These calculated values have been blurred a little, so none is exact

According to approximate HSE, a defect pair of lithium incorporated on the aluminum sublattice and zinc incorporated on the aluminum sublattice in wurtzite AlN (space group P6₃mc, hexagonal) has a binding energy of the complex (energy cost of separating the pair) for Li_Al⁺ + Zn_Al⁰ -> (Li_Al–Zn_Al)⁺ of 0.12 eV.
According to approximate HSE, F on O's site next to Mg on Al's site in θ-Al2O3 (space group C2/m) has a binding energy of the complex (energy cost of separating the pair) for F_O⁺ + Mg_Al⁻ -> (F_O–Mg_Al)⁰ of 0.36 eV.